Estimates from a network trained on simulations for possibly hypothetical materials (not simulated directly)

When monoclinic BaMgSbF₇ (P2₁/c) is calculated with ML-r2SCAN, the m_h is 8.1 m0. When the neutral O vacancy in triclinic Li₄Cd₂SnGeO₈ (P1̄) (μ_O at the O-rich limit) is calculated with ML-r2SCAN+U, the E_form is 3.88 eV. When a Pu substitutional on Nb in cubic Ba₂GaNbO₆ (Fm3̄m) (Δμ at the growth limit of lowest defect ΔH_f) is calculated with ML-r2SCAN with HSE06 band edges (remark: further charges may be stable), the energy of defect formation with the Fermi level at the gap centre is -0.12 eV. We ran ML-HSE06+D3 on rhombohedral Sc₂GaAlS₆ (R3m) and found that its ΔH_f is -1.56 eV/atom. When a neutral Ga vacancy in LaIr2Ga2 (P4/nmm) (Ga-rich) is calculated with ML-r2SCAN, the E_form is 2.14 eV. When Ge₀.₄₆S₀.₂Se₀.₂As₀.₁₄ glass is calculated with ML-r2SCAN (remark: a learned potential made the glass), the static dielectric constant ε_0 is 17.9. We ran ML-r2SCAN with HSE06's shift on aluminum silicon yttrium oxynitride glass (Al₀.₄₉Si₀.₂₇Y₀.₂₄O₁.₂₇₂N₀.₂₄₂) (remark: a learned potential made the glass; this method failed a lab check) and found that its predicted Tauc gap is 5.18 eV. We ran ML-r2SCAN with hybrid band edges on the AlGaAs₂–HfₓSi₁₋ₓO₂ (x = 0.8) interface (remark: a learned potential made the glass; this method failed a lab check) and found that its electron tunneling barrier is 1.55 eV. When orthorhombic YAg₃PdO₄ (Pnma) is calculated with ML-HSE06, the predicted bandgap energy is 1.99 eV. When orthorhombic Sr₃Ca₂Zr₂V₂O₁₄ (Cmcm) is calculated with ML-r2SCAN+U, the predicted bandgap energy is 2.35 eV. We ran ML-r2SCAN+rVV10 with HSE06 band edges on an Au (110) contact to monolayer MoSSe (S side down) (remark: this method failed a lab check) and found that its φ_Bn is 0.38 eV. We ran ML-HSE06 on F on S's site in Fr2ZnS2 (Ibam) (remark: further charges may be stable) and found that its charge-state transition level (0/+) referenced to the VBM is 2.48 eV. We ran ML-r2SCAN+rVV10 on monolayer PtTe2 on NiTe2 and found that its unrelaxed work of separation W_sep is 0.40 J m-2. When the ZrO₂/AlMg interface is calculated with ML-r2SCAN (remark: a learned potential made the glass), the unrelaxed work of separation is 2.01 J m-2. We ran ML-r2SCAN on tetragonal DyPdAuSi₂ (I4̄m2) and found that its modulus of rigidity is 60 GPa. We ran ML-r2SCAN+rVV10 on trigonal In₂Ag (011̄2) (P3̄m1) and found that its work function φ is 4.12 eV.